{"compound": "GaAs–Zn0.5625Mg0.4375S0.75Se0.25 heterointerface (substrate: GaAs0.5625P0.4375(001))", "method": "ML-HSE06+SOC", "remark": "this method failed a lab check", "band offset VBM(GaAs) − VBM(Zn0.5625Mg0.4375S0.75Se0.25) [eV]": 1.82}